rhombohedral Zr2NiY3 (space group No. 166), (12-32) surface plane | ML-r2SCAN+rVV10 | γ_surf: 1.40 J m-2
VCr2Ir3 (space group Pcca) | ML-PBEsol | electron-phonon resistivity at 300 K: 26.6 micro-ohm cm
Si/Si0.5Ge0.4375Sn0.0625 on Si(001) | ML-HSE06 with spin–orbit coupling (remark: this method failed a lab check) | valence band offset E_v(first layer) − E_v(second layer): -0.68 eV
monoclinic TmAgW2O8 (space group No. 13), (101) surface plane | ML-r2SCAN | γ_surf: 0.58 J m-2
LaAlZrB metallic glass (atomic ratio La:Al:Zr:B = 81:7:6:6) | ML-r2SCAN (remark: a learned potential made the glass) | per-atom formation energy: -0.02 eV/atom
P213 PdGa(100) on Cc Cu2GeSe3(010) | ML-r2SCAN+rVV10 with HSE06 band edges (remark: this method failed a lab check) | n-SBH: 0.09 eV
monoclinic LiFe2I6 (space group No. 15) | ML-r2SCAN | enthalpy of formation: -0.54 eV/atom
rhombohedral InPTe (space group No. 166) | ML-r2SCAN | estimated VBM–CBM gap: 0.00 eV